A: CdSb2Si has an ML-estimated thermal conductivity of 4.28 W m⁻¹ K⁻¹.